formula; symmetry; functional; remark; result
H in Pd at 800 K; -; ML-r²SCAN; -; GB segregation free energy -0.10 eV
RbLiLa2Te4; P2/m; ML-r2SCAN+rVV10; -; electron band mass 0.56 m_0
InxAl1−xAs (x = 0.0625)/In0.6875Ga0.3125As0.5P0.5 on a (001) InP substrate; -; ML-HSE06+SOC; this method failed a lab check; conduction band lineup (second layer measured from the first layer) -0.54 eV
LiTmZrON2; Imm2; ML-r2SCAN+rVV10; -; ΔEf -2.31 eV/atom